Machine-learning estimates, not calculations

ZnO (zinc(II) oxide), Fe–vacancy pair moving on the Zn sublattice, -1 charge state | surrogate r²SCAN | migration barrier 1.12 eV
monoclinic gallia, O-site Se neighboring O-site Se | estimated HSE (remark: shallow levels aren't counted) | (5+/4+) CTL above the VBM 0.24 eV
theta-aluminium oxide, Al-site Fe neighboring interstitial Cl | ML-estimated HSE | complex binding energy (> 0 is attractive) for EF = Ev + Eg/2 0.77 eV
monoclinic hafnium dioxide (P21/c), O-site I neighboring interstitial Cu | estimated HSE (remark: shallow levels aren't counted) | (5+/3+) CTL above the VBM 0.66 eV
4H-SiC (P63mc), As on C's site next to Bi on Si's site | estimated HSE | complex binding energy (> 0 is attractive) for (As_C-Bi_Si) (q = 0) formed from As_C (q = +1) + Bi_Si (q = -1) 0.54 eV
c-indium sesquioxide, In-site Zn neighboring a vacancy on the In sublattice | ML-HSE (remark: shallow levels aren't counted) | (2+/1+) CTL above the VBM 0.48 eV
CdTe (cadmium(II) telluride), interstitial Ru (Ru_i) diffusion, +1 charge state | ML-estimated HSE | migration barrier 0.71 eV
MgO (magnesia), O-site C neighboring Mg-site Zn | ML-HSE (remark: shallow levels aren't counted) | (6+/4+) CTL above the VBM 0.72 eV